Rough figures, taken from calculations and perturbed at random

- wurtzite AlN, defect pair of a substitutional Li impurity at the Al site and a substitutional Zn impurity at the Al site (Li(Al)–Zn(Al)): approximate HSE06 hybrid DFT transition level ε(0/+1) measured from the VBM 0.34 eV
- wurtzite GaN, defect pair of a substitutional Al impurity at the Ga site and a substitutional Mg impurity at the Ga site (Al(Ga)–Mg(Ga)): approximate HSE06 hybrid DFT transition level ε(-1/0) measured from the VBM 0.85 eV
- monoclinic HfO2, defect pair of a Hf-site vacancy and Li at an interstitial site (V(Hf)–Li(i)): approximate HSE06 hybrid DFT (remark: the atom fills the vacancy) transition level ε(-3/-1) measured from the VBM 1.12 eV
- 4H-SiC in P63mc, Ge on Si's site next to O on C's site: approximate HSE06 hybrid DFT transition level ε(0/+1) measured from the VBM 1.9 eV